Output of a DFT surrogate for possibly hypothetical materials (not calculations)

Compound	Method	Remark	Work of separation [J/m²]
BaTiF₆ (112̄0) with a VRh₃ (110) overlayer	ML-r²SCAN+rVV10	this method failed a lab check	0.86
P6422 TaSi2(10-10) on Pnnm InS(101)	ML-r²SCAN+rVV10	this method failed a lab check	1.89